We used a machine-learned model to estimate what the named method would give for every value below; these are not calculations or measurements. Some random noise has been added.

The ML-predicted HSE06 neutral-state binding energy for an extra N atom between lattice sites as a nearest neighbour of the W_i defect in AlAs is about 2.30 eV.
The value we adopt for the ML-predicted HSE06 defect binding energy (pair and separate parts all uncharged, positive means bound) of an extra Li atom between lattice sites with one Ag atom in place of a host Ga atom as its nearest neighbour in zinc-blende GaAs is 1.62 eV.
The ML-predicted r2SCAN+rVV10 data give the relaxed separation work for the Nb(110)/fluorite-type CaF2(111) interface after the addition of 12.6 atoms/nm² of Cl (remark: this method failed a lab check: a work of adhesion's change between two substrates) as 0.4 J/m2.
For the relaxed work of adhesion of the interface between Ni(001) and Mg-ended KMgF3(001) (cubic perovskite structure) containing S at 1/4 monolayer coverage (remark: not checked against measurements), ML-predicted r2SCAN yields 0.16 J/m².
For a substitutional As atom at the interface between amorphous ScTaO4 and SiGe(001) (remark: an idealized interface; a learned potential made the glass), the ML-predicted r2SCAN dopant segregation energy is about -0.23 eV.
